* Br4 Na2 Zn1 (Pnma), neutral Zn monovacancy (V_Zn), Zn-rich: ML-DFT-r2SCAN formation enthalpy 4.63 eV
* Ge2 La1 Mn1 Rh1 (I-4m2): ML-DFT-r2SCAN free-carrier plasma frequency 2.17 eV